Formula; Symmetry; Case; Theory; Remark; Result
V8NaSe14S2; Pmm2, orthorhombic; (010)-oriented surface; ML-DFT (r2SCAN); -; r²SCAN adsorption energy of H 0.0 eV
Cu2HfGa; P63/mmc; -; ML-DFT (r2SCAN); -; estimated energy band gap 0.0 eV
molybdenum oxide MoO3; Pnma, orthorhombic; chlorine atom occupying an oxygen lattice site; ML-DD-RSH-CAM; further charges may be stable; ε(0/-1) − E_v 3.8 eV
potassium lithium thorium sulfide K2Li2ThS4; C2/m, monoclinic; -; ML-DFT (r2SCAN); -; hole effective mass m_h* 1.9 m₀
Cs4IrAl2; R-3m; -; ML-DFT (r2SCAN); -; estimated energy band gap 0.0 eV
RbBeAlTe3; Cm; (010) surface; an ML model of the study of adsorption in HSE06 (starting from r2SCAN's structures); -; HSE06 adsorption energy of CO -0.5 eV
1L MoSe2 contacted by RhTe2; -; -; ML-r2SCAN+rVV10; -; unrelaxed W_sep 0.3 J m⁻²
Ta-Nb-Pd compound Ta5Nb4Pd; P4/mmm, tetragonal; neutral tantalum monovacancy, Ta-rich; ML-DFT (r2SCAN); -; formation energy E_f 2.6 eV
GdKSiSe4; P21, monoclinic; -; ML-r2SCAN+rVV10; -; hole effective mass m_h* 1.0 m₀
W2MoSe2S4; P3m1; -; ML-r2SCAN+rVV10; -; estimated energy band gap 0.8 eV
magnesium indium titanium nitride MgIn2TiN4; Pc, monoclinic; (010)-oriented surface; ML-r2SCAN+rVV10; -; ionization potential 4.9 eV
amorphous S oxynitride with 9% N; -; -; an ML model of a learned potential; -; mass density ρ_m 3.0 g/cm^3